- Br6NaRbTc [P-31c]: ML-r2SCAN+rVV10 (remark: without LO-TO splitting) ω_max(Γ) 249 cm⁻¹
- a-La0.61Si0.39O1.7: an ML model of a learned potential specific mass 5.0 g/cm3
- I3Na7Nd2O10Pa2 [P21]: ML-DFT-r2SCAN CBM effective mass 28 m0
- MoO4Sr [I41/a], interstitial hydrogen: ML-DFT-HSE06 (remark: further charges may be stable) (0/−) level relative to the valence band maximum 4.8 eV
- Ti2Pd2Sn [Cmcm]: ML-DFT-r2SCAN unscreened plasma frequency 2.9 eV
- Hf6La3N8 [R3m]: ML-DFT-r2SCAN unscreened plasma frequency 3.7 eV
- Mg2RuSi2 [C2/m]: ML-r2SCAN+rVV10 unscreened plasma frequency 3.9 eV
- Pd3Mg [Pmmn], (001) surface: ML-DFT-r2SCAN surface energy per unit area 1.5 J/m^2
- Cd2HgS2Se [I23]: ML-r2SCAN+rVV10 G 13 GPa
- Ni [Fm-3m], dilute Zn solute: ML-DFT-r2SCAN solution energy relative to the elemental solute -0.4 eV
- AsCsF6 [R-3m]: ML-DFT-HSE06 electronic dielectric constant 1.9
- amorphous Al2O3 with an IrSi overlayer, interfacial oxygen 7 nm⁻²: ML-DFT-r2SCAN (remark: a learned potential made the glass; this method failed a lab check) effective work function (EWF) 5.0 eV
- interface of Cd0.4375Mg0.5625S0.9375Se0.0625 with Zn0.125Cd0.875S0.625Se0.375 on a (110) CdS0.5625Se0.4375 substrate: ML-HSE06 with spin–orbit coupling (remark: this method failed a lab check) valence band step from the second layer to the first layer -0.5 eV
- AsSi3Ta2 [P4/nmm]: ML-DFT-HSE06 estimated electronic band gap 0.0 eV
- Nb15AgSi16 [P3221]: ML-DFT-r2SCAN bulk modulus B0 191 GPa
- Gd2Sn2O7 (110) [Fd-3m]/CuGaSe2 (110) [I-42d] interface: ML-r2SCAN+rVV10 (remark: this method failed a lab check) work of separation (WoS) 0.8 J/m^2